| Crystal | Symmetry | Theory | Daylight transmittance of a 10 nm film [%] |
|---|---|---|---|
| Ta3ReMo2SN4 | Cmmm | ML-r2SCAN meta-GGA | 22 |
| trigonal C2Ga2Ti3V | P3m1, no. 156 | ML-r2SCAN meta-GGA | 23 |
| orthorhombic Al4PdSi3 | Pbcm, no. 57 | ML-r2SCAN meta-GGA | 12 |
| tetragonal As4Mo4Tc | I4/m, no. 87 | ML-r2SCAN+rVV10 | 20 |